Surrogate-model predictions

m-zirconium oxide, Mn_i–Fe_i complex
functional: ML-HSE
binding energy (positive if they attract) (Fe_i(+3) + Mn_i(+3) → Fe_i–Mn_i(+6)): -1.26 eV

gallium(III) nitride, Mn_Ga–La_Ga complex
functional: ML-HSE
binding energy (positive if they attract) (La_Ga(0) + Mn_Ga(-1) → La_Ga–Mn_Ga(-1)): 0.14 eV

4H-silicon carbide (P63mc), Na_i–N_C complex
functional: ML-predicted HSE
binding energy (positive if they attract) (N_C(+1) + Na_i(+1) + 2 e⁻ → N_C–Na_i(0)): 0.45 eV

aluminum nitride, Se_N–S_N complex
functional: ML-HSE
binding energy (positive if they attract) (between neutral defects): 0.29 eV